Machine-learning estimates, not calculations

1. WS2 (P63/mmc), Cr migration by the interstitial mechanism, bulk 2H, charge +2: surrogate r²SCAN migration barrier 1.09 eV
2. monoclinic HfO2 (P21/c), Zr on Hf's site next to interstitial vanadium (V, which isn't a vacancy): ML-predicted HSE binding energy of the complex for neutral pair from neutral constituents (energy cost of separating the pair) 0.12 eV
3. IGZO (P2/m), O vacancy defect neighboring a Na-for-In substitution (Vac_O–Na_In), an ordered alloy: surrogate HSE binding energy of the complex for Na_In (q = -1) + Vac_O (q = +2) → (Na_In–Vac_O) (q = +1) (energy cost of separating the pair) 1.09 eV
4. diamond cubic silicon, Cu in an interstitial position neighboring Co in an interstitial position (Cu_i–Co_i): surrogate HSE (remark: shallow levels aren't counted) (2+/+) CTL below the CBM 0.59 eV
5. 4H-silicon carbide, C vacancy defect neighboring a Co-for-Si substitution (Vac_C–Co_Si): ML-HSE binding energy of the complex for EF at the VBM (energy cost of separating the pair) 0.6 eV
6. β-gallium oxide, Sn-for-Ga substitution neighboring an As-for-O substitution (Sn_Ga–As_O): surrogate HSE binding energy of the complex for As_O (q = -1) + Sn_Ga (q = +1) → (As_O–Sn_Ga) (q = 0) (energy cost of separating the pair) 0.6 eV
7. HZO (Pc), Cu in an interstitial position neighboring an In-for-Zr substitution (Cu_i–In_Zr), an ordered alloy: estimated HSE (remark: shallow levels aren't counted) (+/0) CTL above the VBM 2.57 eV
8. 2H-molybdenum disulfide (P63/mmc), Mo interstitial neighboring a Zn-for-Mo substitution (Mo_i–Zn_Mo): ML-HSE (remark: shallow levels aren't counted) (-/2-) CTL above the VBM 1.4 eV
9. zirconia (P42/nmc), interstitial Ru diffusion, tetragonal, charge state +4: ML-r²SCAN migration barrier 2.36 eV
10. alumina (C2/m), interstitial Si diffusion, θ-phase, charge state +2: ML-r²SCAN migration barrier 0.88 eV
11. wurtzite gallium nitride (P63mc), Cd-for-Ga substitution neighboring a Br-for-N substitution (Cd_Ga–Br_N): ML-predicted HSE binding energy of the complex for Br_N (q = +2) + Cd_Ga (q = -1) → (Br_N–Cd_Ga) (q = +1) (energy cost of separating the pair) 1.28 eV
12. h-BN (P63/mmc), interstitial Li next to interstitial Li: ML-predicted HSE binding energy of the complex for Li_i (q = +1) + Li_i (q = +1) → (Li_i–Li_i) (q = +2) (energy cost of separating the pair) -0.92 eV
13. wurtzite aluminum nitride (P63mc), Cl in an interstitial position neighboring a Nb-for-Al substitution (Cl_i–Nb_Al): ML-predicted HSE (remark: shallow levels aren't counted) (2+/+) CTL above the VBM 1.93 eV
14. anatase titanium dioxide, titanium divacancy (Vac_Ti–Vac_Ti): surrogate HSE (remark: shallow levels aren't counted) (0/4-) CTL above the VBM 1.92 eV